Machine-learning estimates, not calculations

Ta2Ni(211) on top of HoRh(110) by ML-estimated r²SCAN+rVV10 => ideal work of separation 3.7 J/m2
CoSn2(100) on top of LaZn5(0001) by ML-estimated r²SCAN+rVV10 => ideal work of separation 1.96 J/m2
Re(10-10) on top of SrSb2O6(11-20) by ML-estimated r²SCAN+rVV10 (remark: this method failed a lab check: work of separation) => ideal work of separation 3.03 J/m2
Bi2O2Te(112) on top of BaZnO2(10-10) by ML-estimated r²SCAN+rVV10 => ideal work of separation 1.51 J/m2
SrSn(010) on top of TaMoN(001) by ML-estimated r²SCAN+rVV10 => ideal work of separation 0.96 J/m2
Ir(001) on PdSi(011) (MnP structure) by ML-estimated r²SCAN+rVV10 (remark: this method has passed no lab check, and failed one on pairs that react) => ideal work of separation 4.43 J/m2
Co2Al9(101) on top of CoGe(001) by ML-estimated r²SCAN+rVV10 => ideal work of separation 3.89 J/m2
P-6m2 ZrTe(10-10) on C2221 Y3TaO7(110) by ML-estimated r²SCAN+rVV10 (remark: this method failed a lab check: work of separation) => ideal work of separation 0.63 J/m2
InSb(110) on top of Ca3SiO(001) by ML-estimated r²SCAN+rVV10 => ideal work of separation 1.32 J/m2
P63/mcm Zr5Ge3(10-10) on P4/nmm SrTiN2(001) by ML-estimated r²SCAN+rVV10 (remark: this method failed a lab check: work of separation) => ideal work of separation 1.81 J/m2
Nd(0001) on top of WC(11-20) by ML-estimated r²SCAN+rVV10 => ideal work of separation 3.42 J/m2
ZnGeN2(010) on top of CaZnF4(001) by ML-estimated r²SCAN+rVV10 => ideal work of separation 1.94 J/m2
TaS2(0001) on top of MnPS3(001) by ML-estimated r²SCAN+rVV10 (remark: this method failed a lab check: work of separation) => ideal work of separation 0.32 J/m2
SiTe2(0001) on top of bcc W(111) by ML-estimated r²SCAN+rVV10 => ideal work of separation 2.8 J/m2
PtSn2(111) on top of AlB2-type YSi2(11-20) by ML-estimated r²SCAN+rVV10 => ideal work of separation 1.07 J/m2
Pm-3m BaNbO3(100) on Pnnm OsSb2(010) by ML-estimated r²SCAN+rVV10 (remark: this method failed a lab check: work of separation) => ideal work of separation 1.21 J/m2
CoGa3(001) on top of SnF3(100) by ML-estimated r²SCAN+rVV10 (remark: this method failed a lab check: work of separation) => ideal work of separation 0.97 J/m2
YNi2(111) on top of PbCl2(001) by ML-estimated r²SCAN+rVV10 (remark: this method failed a lab check: work of separation) => ideal work of separation 2.02 J/m2
Au(100) on top of Gd3BiO3(20-1) by ML-estimated r²SCAN+rVV10 (remark: this method failed a lab check: work of separation) => ideal work of separation 2.18 J/m2
I4/mmm Gd2BiO2(001) on Cmcm HfGe2(010) by ML-estimated r²SCAN+rVV10 => ideal work of separation 2.74 J/m2
I4/mcm Cr5B3(101) on Pnma SrRuO3(010) by ML-estimated r²SCAN+rVV10 => ideal work of separation 4.85 J/m2
Ni3B(010) on top of Zr2Si(101) by ML-estimated r²SCAN+rVV10 => ideal work of separation 4.82 J/m2
I41/amd Sn(100) on Fm-3m Li3Sb(110) by ML-estimated r²SCAN+rVV10 (remark: this method failed a lab check: work of separation) => ideal work of separation 0.78 J/m2
Rh2P(110) on top of LaRhO3(100) by ML-estimated r²SCAN+rVV10 (remark: this method failed a lab check: work of separation) => ideal work of separation 2.14 J/m2
SrTiO3(110) on top of AuI(001) by ML-estimated r²SCAN+rVV10 => ideal work of separation 0.23 J/m2
WB(001) on top of AlTi4N3(0001) by ML-estimated r²SCAN+rVV10 => ideal work of separation 5.67 J/m2
Cu3Ge(100) on top of NiSi(001) by ML-estimated r²SCAN+rVV10 => ideal work of separation 2.52 J/m2
Fm-3m Cu(111) on P-3m1 HfTe2(0001) by ML-estimated r²SCAN+rVV10 => ideal work of separation 1.05 J/m2
Ir(111) on top of hexagonal CdS(0001)B by ML-estimated r²SCAN+rVV10 (remark: this method failed a lab check: work of separation) => ideal work of separation 2.16 J/m2
NbB2(10-11) on top of TlI(001) by ML-estimated r²SCAN+rVV10 (remark: this method failed a lab check: work of separation) => ideal work of separation 0.6 J/m2
Ti2C(100) on top of BiOF(001) by ML-estimated r²SCAN+rVV10 (remark: this method failed a lab check: work of separation) => ideal work of separation 2.17 J/m2
Ag(110) on top of Ru(10-10) by ML-estimated r²SCAN+rVV10 => ideal work of separation 2.91 J/m2